{"compound": "α-CaF₂ (111)/orthorhombic V₂MoO₈ (010)", "method": "ML-r2SCAN+rVV10 with HSE06 band edges", "barrier height for holes going from CaF₂ to V₂MoO₈ [eV]": -2.32}
{"compound": "hexagonal InGaO₃ (101̄0)/cubic ZnS (110)", "method": "ML-r2SCAN+rVV10 with HSE06 band edges", "barrier height for holes going from InGaO₃ to ZnS [eV]": -1.31}